Source of all values: a machine-learned model estimating the named method's output, not calculations or measurements. Some random noise has been added.

The relaxed work of separation (cost per unit area of detaching the film, with the impurity on the more favourable face) that estimated r2SCAN+rVV10 assigns to SrO-ended SrTiO3(001) (cubic perovskite structure) coated with Cu(111), with 4.0e14 O atoms per square centimetre at the boundary (remark: this method failed a lab check: a work of adhesion's change between two substrates) is about 0.47 J/m2.
The separation energy per unit area (after relaxation, impurity kept on the side that minimizes the energy) for the Ba(110)/Zr-ended aluminium diboride-type ZrB2(0001) junction incorporating 8.7e14 atoms/cm² of O (remark: not checked against measurements), according to estimated r2SCAN, is 1.48 J/m2.
For a system consisting of Rh(001) in contact with bixbyite-type Sc2O3(110) across an interface containing 1.3e15 H atoms per square centimetre (remark: not checked against measurements), the estimated r2SCAN relaxed interfacial work of separation is 0.6 J/m2.
The estimated r2SCAN data give the work of separation (relaxed, with the impurity staying on whichever surface gives the lower energy) for a layer of TiN(001) on a substrate of La-ended X1 oxyorthosilicate-type La2SiO5(010) with 1.3e15 atoms/cm² of C sandwiched between them (remark: not checked against measurements) as 0.0 J/m2.
Method: estimated r2SCAN+rVV10; property: relaxed work of separation; structure: Cr(110) in contact with NaCl(001) (rock salt structure) across an interface containing O at a coverage of 0.56 ML (remark: this method failed a lab check: a work of adhesion's change between two substrates); value: 0.5 J/m².
[estimated r2SCAN+rVV10] The work of separation (relaxed, with the impurity staying on whichever surface gives the lower energy) for Be(0001) on YB2(10-11) (aluminium diboride structure) with Cl at 0.33 monolayer coverage between them (remark: this method has passed no lab check, and failed one on pairs that react) is 0.4 J/m2.
We consider the Ir(001)/Pd2Si(10-11) (Fe2P structure) interface after the addition of Mg at a dose of 6.3e14 cm^-2 (remark: this method has passed no lab check, and failed one on pairs that react), for which the estimated r2SCAN+rVV10 film-substrate work of separation (including relaxation, with the impurity remaining on the surface where it is more stable) is 3.41 J/m2.
Estimated r2SCAN | an interface holding Cr at 13.4 atoms per nm² between Cu(111) and molybdenum disilicide-type WSi2(001) (remark: not checked against measurements) | interfacial work of separation | 3.02 J/m²
Method: estimated r2SCAN; property: work of separation (relaxed, with the impurity staying on whichever surface gives the lower energy); structure: the NiAl(110)/β-YF3-type YF3(010) boundary decorated with 13.3 atoms/nm² of O (remark: not checked against measurements); value: about 0.60 J/m².
For the relaxed separation work (lower of the values for leaving the impurity on the film or on the substrate) of Pt3Sn(111) on fluorite-type CaF2(111) with an amount of Si equivalent to 2/3 ML trapped beneath the film (remark: this method failed a lab check: a work of adhesion's change between two substrates), estimated r2SCAN+rVV10 yields about 0.4 J/m2.
Within the estimated r2SCAN approximation, the work of adhesion (energy per area to part the interface into relaxed surfaces, leaving the impurity where the energy is lower) for NiAl(110) on Ni2Si(210) (Co2Si structure) with Cl at 13.7 atoms per nm² between them (remark: not checked against measurements) takes the value 0.80 J/m².
